Estimated by a model fitted to DFT

* P6/mmm YB2(10-10) on P21/c MoO2(010): surrogate r2SCAN+rVV10 work of separation 3.4 J/m^2
* tetragonal MoO₂(001) covered by β-Co(100): surrogate r2SCAN+rVV10 work of separation 2.45 J/m^2
* P63/mmc Ru(0001) on I-42m Ag2BaGeS4(110): surrogate r2SCAN+rVV10 (remark: this method failed a lab check: work of separation) work of separation 1.82 J/m^2
* rhombohedral Fe₂O₃(101̄1) covered by hexagonal MoP(101̄1): surrogate r2SCAN+rVV10 (remark: this method failed a lab check: work of separation) work of separation 2.44 J/m^2
* orthorhombic Li₂PdO₂(001) covered by 3C-Ag(100): surrogate r2SCAN+rVV10 (remark: this method failed a lab check: work of separation) work of separation 0.62 J/m^2
* CuAu-I-type MnPt(110) covered by B2 NdCd(111): surrogate r2SCAN+rVV10 work of separation 2.89 J/m^2
* rhombohedral perovskite PrAlO₃(112̄0) covered by cubic LaPt₂(110): surrogate r2SCAN+rVV10 (remark: this method failed a lab check: work of separation) work of separation 2.12 J/m^2
* Zn(0001)–TiC(001) (rock salt type) interface: surrogate r2SCAN+rVV10 (remark: this method has passed no lab check, and failed one on pairs that react) work of separation 1.79 J/m^2
* P63/mmc Ta4AlC3(0001) on P63/mcm Zr5Si3(0001): surrogate r2SCAN+rVV10 work of separation 4.52 J/m^2
* cubic ScAl₃(110) covered by FeSi-type PdGa(100): surrogate r2SCAN+rVV10 work of separation 2.41 J/m^2
* orthorhombic PtSi(011) covered by hcp Er(101̄0): surrogate r2SCAN+rVV10 work of separation 3.93 J/m^2
* orthorhombic Ca₂Ge(011) covered by 3C-Ag(111): surrogate r2SCAN+rVV10 (remark: this method failed a lab check: work of separation) work of separation 1.3 J/m^2
* R-3m Ge4As2Te7(0001) on P2/c InTaO4(010): surrogate r2SCAN+rVV10 work of separation 0.47 J/m^2
* orthorhombic FeP₂(010) covered by tetragonal CuInS₂(103): surrogate r2SCAN+rVV10 work of separation 1.21 J/m^2
* Be(0001) on ZrSi2(001) (C49 structure): surrogate r2SCAN+rVV10 (remark: this method has passed no lab check, and failed one on pairs that react) work of separation 2.29 J/m^2
* orthorhombic ScAlN₂(110) [wurtzite (10-10)] covered by fcc Cu(110): surrogate r2SCAN+rVV10 (remark: this method failed a lab check: work of separation) work of separation 1.94 J/m^2
* CaF2-type NiSi₂(111) covered by trigonal TiTe₂(0001): surrogate r2SCAN+rVV10 work of separation 0.77 J/m^2
* rhombohedral RbSmO₂(101̄1) covered by tetragonal Nb₅Se₄(110): surrogate r2SCAN+rVV10 (remark: this method failed a lab check: work of separation) work of separation 0.76 J/m^2
* rhombohedral Bi₂Se₃(0001) covered by monoclinic Ba₂Bi₂O₅(100): surrogate r2SCAN+rVV10 work of separation 0.24 J/m^2
* orthorhombic AlInN₂(100) [wurtzite (11-20)] covered by L12 ScRh₃(100): surrogate r2SCAN+rVV10 (remark: this method failed a lab check: work of separation) work of separation 3.27 J/m^2
* cubic HfRu(100) covered by B1 TbTe(100): surrogate r2SCAN+rVV10 work of separation 2.38 J/m^2
* P-6m2 TaN(10-10) on P6/mmm NdGa2(10-11): surrogate r2SCAN+rVV10 work of separation 1.88 J/m^2
* orthorhombic K₂S₃(010) covered by MgCu2-type YPt₂(110): surrogate r2SCAN+rVV10 (remark: this method failed a lab check: work of separation) work of separation 1.73 J/m^2
* Fe2P-type Pd₂Si(101̄0) covered by hexagonal Dy(0001): surrogate r2SCAN+rVV10 work of separation 3.8 J/m^2
* hexagonal TiSe(101̄0) covered by tetragonal Nb₄N₅(001): surrogate r2SCAN+rVV10 work of separation 0.9 J/m^2
* orthorhombic BaAu₂P₄(011) covered by tetragonal CrO₂(110): surrogate r2SCAN+rVV10 (remark: this method failed a lab check: work of separation) work of separation 1.28 J/m^2
* fcc Cu(100) covered by hexagonal BaAg₅(0001): surrogate r2SCAN+rVV10 work of separation 2.48 J/m^2
* tetragonal SrHCl(001) covered by monoclinic As₂Te₃(100): surrogate r2SCAN+rVV10 work of separation 0.16 J/m^2
* body-centered cubic W(111) covered by CsCl-type TbMg(110): surrogate r2SCAN+rVV10 work of separation 3.21 J/m^2
* hexagonal ScB₂(112̄0) covered by orthorhombic CuSe₂(010): surrogate r2SCAN+rVV10 work of separation 2.69 J/m^2
* trigonal SrSb₂O₆(101̄2) covered by kesterite-type Cu₂ZnSnS₄(100): surrogate r2SCAN+rVV10 work of separation 0.87 J/m^2
* Li(110)–Pd₂Si(0001) (Fe2P type) interface: surrogate r2SCAN+rVV10 (remark: this method has passed no lab check, and failed one on pairs that react) work of separation 2.31 J/m^2